Learned estimates of DFT results for materials that may not exist (not calculations)

- junction between SrSnO₃ and SrTi₀.₂₅Ge₀.₇₅O₃, pseudomorphic on BiGaO₃(001): an ML model of a dielectric-dependent hybrid + SOC (remark: this method failed a lab check) valence band offset Ev(first layer) − Ev(second layer) -0.83 eV
- junction between La₀.₅Y₀.₅ScO₃ and NaNbO₃, pseudomorphic on PbSnO₃(001): an ML model of a dielectric-dependent hybrid + SOC (remark: this method failed a lab check) valence band offset Ev(first layer) − Ev(second layer) -0.31 eV
- junction between β-(Al₀.₇₅In₀.₂₅)₂O₃ and β-Al₀.₂₅In₀.₅Ga₁.₂₅O₃, pseudomorphic on β-Al₁.₂₅Ga₀.₇₅O₃(010): an ML model of a dielectric-dependent hybrid + SOC (remark: this method failed a lab check) valence band offset Ev(first layer) − Ev(second layer) -0.39 eV
- junction between NaTaO₃ and SrTiO₃, pseudomorphic on CaTiO₃(001): an ML model of a dielectric-dependent hybrid + SOC (remark: this method failed a lab check) valence band offset Ev(first layer) − Ev(second layer) -0.66 eV
- junction between La₀.₅Y₀.₅Al₀.₇₅In₀.₂₅O₃ and KNbO₃, pseudomorphic on NdGaO₃(001): an ML model of a dielectric-dependent hybrid + SOC (remark: this method failed a lab check) valence band offset Ev(first layer) − Ev(second layer) -0.20 eV
- junction between K₀.₅Na₀.₅SbO₃ and NaSbO₃, pseudomorphic on LSAT(001): an ML model of a dielectric-dependent hybrid + SOC (remark: this method failed a lab check) valence band offset Ev(first layer) − Ev(second layer) 0.24 eV
- junction between CaHfO₃ and Ba₀.₅Sr₀.₅Sn₀.₂₅Ti₀.₇₅O₃, pseudomorphic on NdScO₃(001): an ML model of a dielectric-dependent hybrid + SOC (remark: this method failed a lab check) valence band offset Ev(first layer) − Ev(second layer) -0.51 eV
- junction between SrSnO₃ and SrZr₀.₇₅Ti₀.₂₅O₃, pseudomorphic on LaScO₃(001): an ML model of a dielectric-dependent hybrid + SOC (remark: this method failed a lab check) valence band offset Ev(first layer) − Ev(second layer) -0.34 eV
- junction between PbHfO₃ and NaNb₀.₇₅Sb₀.₂₅O₃, pseudomorphic on CaTiO₃(001): an ML model of a dielectric-dependent hybrid + SOC (remark: this method failed a lab check) valence band offset Ev(first layer) − Ev(second layer) 1.40 eV
- junction between β-(Al₀.₂₅Ga₀.₇₅)₂O₃ and β-Al₁.₂₅In₀.₂₅Ga₀.₅O₃, pseudomorphic on β-Al₁.₅In₀.₂₅Ga₀.₂₅O₃(010): an ML model of a dielectric-dependent hybrid + SOC (remark: this method failed a lab check) valence band offset Ev(first layer) − Ev(second layer) 0.22 eV
- junction between BaTiO₃ and K₀.₅Ag₀.₅Ta₀.₅Sb₀.₅O₃, pseudomorphic on SrTiO₃(001): an ML model of a dielectric-dependent hybrid + SOC (remark: this method failed a lab check) valence band offset Ev(first layer) − Ev(second layer) 0.44 eV
- junction between Ba₀.₅Pb₀.₅SnO₃ and Ba₀.₅Pb₀.₅ZrO₃, pseudomorphic on GdScO₃(001): an ML model of a dielectric-dependent hybrid + SOC (remark: this method failed a lab check) valence band offset Ev(first layer) − Ev(second layer) -0.63 eV
- junction between La₀.₅Y₀.₅ScO₃ and KTaO₃, pseudomorphic on Ba₀.₅Pb₀.₅SnO₃(001): an ML model of a dielectric-dependent hybrid + SOC (remark: this method failed a lab check) valence band offset Ev(first layer) − Ev(second layer) -0.16 eV
- junction between β-Al₁.₅In₀.₂₅Ga₀.₂₅O₃ and β-Al₀.₅In₀.₅GaO₃, pseudomorphic on β-Al₀.₅In₀.₅GaO₃(2̄01): an ML model of a dielectric-dependent hybrid + SOC (remark: this method failed a lab check) valence band offset Ev(first layer) − Ev(second layer) -0.52 eV
- LaAl0.5Sc0.5O3/NaSbO3 on BaSn0.25Ti0.75O3(001): an ML model of a dielectric-dependent hybrid + SOC (remark: this method failed a lab check) valence band offset Ev(first layer) − Ev(second layer) 0.46 eV
- junction between NaNbO₃ and K₀.₅Ag₀.₅TaO₃, pseudomorphic on PrScO₃(001): an ML model of a dielectric-dependent hybrid + SOC (remark: this method failed a lab check) valence band offset Ev(first layer) − Ev(second layer) 0.00 eV
- junction between Ba₀.₅Sr₀.₅ZrO₃ and LaGaO₃, pseudomorphic on KTa₀.₇₅Sb₀.₂₅O₃(001): an ML model of a dielectric-dependent hybrid + SOC (remark: this method failed a lab check) valence band offset Ev(first layer) − Ev(second layer) -0.38 eV
- junction between PbZr₀.₅Ti₀.₅O₃ and AgSbO₃, pseudomorphic on KTaO₃(001): an ML model of a dielectric-dependent hybrid + SOC (remark: this method failed a lab check) valence band offset Ev(first layer) − Ev(second layer) 0.35 eV
- junction between YScO₃ and BaTiO₃, pseudomorphic on Sr₀.₅Ca₀.₅Zr₀.₇₅Ti₀.₂₅O₃(001): an ML model of a dielectric-dependent hybrid + SOC (remark: this method failed a lab check) valence band offset Ev(first layer) − Ev(second layer) -0.28 eV
- junction between CaHfO₃ and CaSnO₃, pseudomorphic on LSAT(001): an ML model of a dielectric-dependent hybrid + SOC (remark: this method failed a lab check) valence band offset Ev(first layer) − Ev(second layer) 0.50 eV
- junction between β-(Al₀.₇₅Ga₀.₂₅)₂O₃ and β-Al₀.₇₅In₀.₅Ga₀.₇₅O₃, pseudomorphic on β-Al₁.₂₅In₀.₂₅Ga₀.₅O₃(010): an ML model of a dielectric-dependent hybrid + SOC (remark: this method failed a lab check) valence band offset Ev(first layer) − Ev(second layer) -0.23 eV
- junction between Ca₀.₅Pb₀.₅Zr₀.₅Ge₀.₅O₃ and La₀.₅Bi₀.₅LuO₃, pseudomorphic on Ba₀.₅Sr₀.₅TiO₃(001): an ML model of a dielectric-dependent hybrid + SOC (remark: this method failed a lab check) valence band offset Ev(first layer) − Ev(second layer) -0.15 eV
- junction between K₀.₅Ag₀.₅TaO₃ and K₀.₅Ag₀.₅SbO₃, pseudomorphic on K₀.₅Ag₀.₅Ta₀.₂₅Nb₀.₇₅O₃(001): an ML model of a dielectric-dependent hybrid + SOC (remark: this method failed a lab check) valence band offset Ev(first layer) − Ev(second layer) -0.31 eV
- junction between PbSnO₃ and LaScO₃, pseudomorphic on LaInO₃(001): an ML model of a dielectric-dependent hybrid + SOC (remark: this method failed a lab check) valence band offset Ev(first layer) − Ev(second layer) 0.49 eV
- junction between NaNbO₃ and YGa₀.₇₅Lu₀.₂₅O₃, pseudomorphic on AgNbO₃(001): an ML model of a dielectric-dependent hybrid + SOC (remark: this method failed a lab check) valence band offset Ev(first layer) − Ev(second layer) -0.12 eV
- Ba0.5Sr0.5Zr0.25Hf0.75O3/La0.5Bi0.5In0.5Y0.5O3 on PbSnO3(001): an ML model of a dielectric-dependent hybrid + SOC (remark: this method failed a lab check) valence band offset Ev(first layer) − Ev(second layer) -1.23 eV
- junction between AgNbO₃ and BaZrO₃, pseudomorphic on KNb₀.₅Sb₀.₅O₃(001): an ML model of a dielectric-dependent hybrid + SOC (remark: this method failed a lab check) valence band offset Ev(first layer) − Ev(second layer) 1.02 eV
- junction between SrZrO₃ and PbTiO₃, pseudomorphic on PbSnO₃(001): an ML model of a dielectric-dependent hybrid + SOC (remark: this method failed a lab check) valence band offset Ev(first layer) − Ev(second layer) -1.58 eV
- junction between SrZr₀.₂₅Hf₀.₇₅O₃ and KNbO₃, pseudomorphic on SrHf₀.₂₅Ti₀.₇₅O₃(001): an ML model of a dielectric-dependent hybrid + SOC (remark: this method failed a lab check) valence band offset Ev(first layer) − Ev(second layer) -0.40 eV
- junction between CaHf₀.₅Ti₀.₅O₃ and Ba₀.₅Sr₀.₅TiO₃, pseudomorphic on Sr₀.₅Ca₀.₅ZrO₃(001): an ML model of a dielectric-dependent hybrid + SOC (remark: this method failed a lab check) valence band offset Ev(first layer) − Ev(second layer) -0.57 eV
- K0.5Na0.5TaO3/PbSnO3 on KTa0.25Nb0.75O3(001): an ML model of a dielectric-dependent hybrid + SOC (remark: this method failed a lab check) valence band offset Ev(first layer) − Ev(second layer) -0.60 eV
- junction between Sr₀.₅Pb₀.₅SnO₃ and SrZr₀.₇₅Sn₀.₂₅O₃, pseudomorphic on PbSnO₃(001): an ML model of a dielectric-dependent hybrid + SOC (remark: this method failed a lab check) valence band offset Ev(first layer) − Ev(second layer) 1.05 eV